# Machine-learning estimates for real and hypothetical materials (not first-principles results)

Task: estimate the ML-r2SCAN result for Y4MgS2 (P-3m1).
Answer: bulk modulus 59 GPa

Q: What does ML-r2SCAN give for a-Se-As-Sb (27 at.% As and 15 at.% Sb, balance Se) (remark: a learned potential made the glass)?
A: The static dielectric constant is 15.9.

Q: What does ML-r2SCAN with HSE06 band edges give for substitutional Sn on the Sb site in schafarzikite-type MgO4Sb2 (remark: further charges may be stable)?
A: The trap level E_t − E_v (0/-) is 1.46 eV.

Task: estimate the ML-r2SCAN+rVV10 result for a-Si26.4Ca8.9Zr5.3O33.2N26.1 (remark: a learned potential made the glass).
Answer: density 3.21 g/cm^3

Q: What does ML-r2SCAN give for Ba3Ca4 (I4/mmm)?
A: The estimated band-gap energy is 0.00 eV.

Q: What does ML-r2SCAN+rVV10 with HSE06 band edges give for cubic ScPdSb(110) contacted by orthorhombic FeAl6(001) (remark: this method failed a lab check)?
A: The φ_Bn is 0.41 eV.

Q: What does ML-r2SCAN give for Co3TiY2 (Cmmm)?
A: The bulk modulus is 95 GPa.

Q: What does ML-r2SCAN give for CdF4O4SSr2(110) (Pmma)?
A: The γ_surf is 0.49 J/m2.

Q: What does ML-PBEsol give for Ba4P5Pd6RhTa (I4122)?
A: The bulk resistivity at room temperature is 73 μΩ·cm.

Q: What does ML-r2SCAN give for CoFeP2Sc (P-4)?
A: The bulk modulus is 167 GPa.

Task: estimate the ML-r2SCAN result for Cr8LaNbRh8Ta6 (Cmmm).
Answer: ω_p 2.58 eV

Task: estimate the ML-r2SCAN and r2SCAN+rVV10 result for CsHoSe2 (R-3m).
Answer: ε_s 11.7

Q: What does ML-r2SCAN+rVV10 with HSE06 band edges give for monolayer WSi2N4 on Ta2Se (remark: this method failed a lab check)?
A: The φ_Bn is 0.84 eV.

Task: estimate the ML-r2SCAN result for a (110)-oriented surface of phosphorus(III) oxide (P2O3) (P-43m) (from the bulk band edges).
Answer: ionization energy 6.71 eV

Q: What does ML-r2SCAN+rVV10 with HSE06 band edges give for substitutional Cu on the In site in AgInMg2Te4 (Cm) (remark: further charges may be stable)?
A: The trap level E_t − E_v (0/-) is 0.28 eV.

Task: estimate the ML-r2SCAN and r2SCAN+rVV10 result for LiMgPaS4 (Imma).
Answer: electronic dielectric constant 5.36

Q: What does ML-r2SCAN+rVV10 give for bcc Na(110)/orthorhombic MoP2(111) (remark: this method failed a lab check)?
A: The work per unit area to separate the interface into two free surfaces is 1.37 J/m2.

Q: What does ML-HSE06 with spin–orbit coupling give for the interface of Al0.125Ga0.875As0.8125P0.1875 with AlAs0.875Sb0.125, strained to GaAs (001) (remark: this method failed a lab check)?
A: The valence band lineup (first layer measured from the second layer) is 0.15 eV.

Q: What does ML-HSEsol give for Ga4Se4Si (I-4)?
A: The electronic dielectric constant is 8.1.

Task: estimate the ML-r2SCAN+rVV10 with HSE06 band edges result for a Te antisite on the Cd site in Cd6Cs6Te11 (P1) (in the growth that favours it most) (remark: further charges may be stable).
Answer: ΔH_f (E_F = E_VBM + E_g/2) 0.94 eV

Task: estimate the ML-r2SCAN+rVV10 with HSE06 band edges result for substitutional F on the O site in O3SnTi (P21/m) (in the growth that favours it most) (remark: further charges may be stable).
Answer: ΔH_f (E_F = E_VBM + E_g/2) 0.37 eV

Task: estimate the ML-r2SCAN result for Co17Ir3Th4 (Pmmm).
Answer: estimated band-gap energy 0.00 eV

Task: estimate the ML-r2SCAN+rVV10 result for the (001) surface of Fr2PtH2 (I4/mmm).
Answer: ionization energy 2.70 eV

Q: What does ML-r2SCAN+rVV10 give for CdC12As2H10Cl2(1-11) (P-1)?
A: The γ_surf is 0.16 J/m2.